Estimates, from a fitted model

# ML-estimated band gap [electronvolts]; ML-estimated optical dielectric constant
AlAgGePb₂S₆ = 2.0, 7.5
Ca₁.₆Co₀.₄MnSi₂O₇ = 4.3, 2.9
Zn₀.₀₅In₀.₉₃S₀.₀₇As₀.₉₅ = 0.63, 11
Ta0.5Nb0.5Cu3Se4 [P-43m] = 2.2, 6.3
K₃Be₃Cr₂Fe₂As₇ = 0.49, 10
AlAs₀.₈P₀.₂ = 2.1, 7.9
LaLiGeS₄ = 3.2, 5.6
Li2La4Be4O11 = 5.8, 3.9